Rough figures, taken from calculations and perturbed at random.

[approximate dielectric-dependent hybrid + spin-orbit coupling] The hole barrier from the first layer into the second for β-Al0.5In0.25Ga1.25O3/β-Al1.5In0.5O3 on β-Al0.5In0.25Ga1.25O3(−201) (remark: this method failed a lab check: barrier for holes) is 0.27 eV.
Note on an In0.125Ga0.875As0.5P0.5/GaP heterostructure, strained to GaP (001): hole barrier from the first layer into the second with approximate HSE06 + spin-orbit coupling is 0.4 eV.
With exchange and correlation described by approximate HSE06 + spin-orbit coupling, the hole barrier from the first layer into the second for an In0.25Ga0.75P/GaAs0.375P0.625 heterostructure, strained to GaAs0.125P0.875 (001) is -0.1 eV.
For an In0.4375Ga0.5625As/In0.875Ga0.125As0.375P0.625 heterostructure, strained to InP (001), the approximate HSE06 + spin-orbit coupling hole barrier from the first layer into the second is about 0.2 eV.
System: a GaAs/In0.125Al0.875As heterostructure, strained to GaAs (110); functional: approximate HSE06 + spin-orbit coupling; hole barrier from the first layer into the second: about 0.12 eV.
Applied to a KNbO3/CaTiO3 heterostructure, strained to LaAl0.75Lu0.25O3 (001), approximate dielectric-dependent hybrid + spin-orbit coupling gives the hole barrier from the first layer into the second as 0.11 eV.
Note that the approximate HSE06 + spin-orbit coupling hole barrier from the first layer into the second for an In0.25Al0.125Ga0.625N/In0.25Ga0.75N heterostructure, strained to GaN (0001) (remark: this method failed a lab check: barrier for holes) is about 0.0 eV.
